Estimates, from a fitted model

For each compound: ML-estimated thermal conductivity [W/m·K]; ML-estimated heat of formation [eV/atom]; ML-estimated Debye temperature [K]; ML-estimated highest optical phonon frequency [THz]; ML-estimated point of fusion [K]
ZnGeP0.46As1.54 5.4, -0.24, 340, 11, 1108
Ba2CdOsC6 7.1, -0.05, 260, 48, 1697
MgBe3O4 37.1, -3.12, 1100, 28, 2239
NaCo6Ge4 15.5, -0.20, 400, 11, 1331
Cs2Li3Al2I3Br8 0.393, -1.62, 130, 13, 627
Ge3Br2 1.48, -0.38, 180, 8.1, 579
K0.3Na0.7HoS2 2.88, -2.11, 300, 8.4, 1822
Ba0.9Be0.1Se (F-43m) 1.70, -2.17, 200, 8.2, 1816
TiPt0.95Ni0.05Ge 8.3, -0.88, 340, 8.3, 1719
Zn2B5H19 2.78, -0.02, 290, 79, 314
WGeO4 6.5, -1.97, 510, 25, 1543